Estimates for ideal, clean interfaces

estimated r2SCAN+rVV10 gives cubic AlSb(111)B covered by cubic BN(111)B a work per unit area to separate the interface into two free surfaces of 2.2 J/m².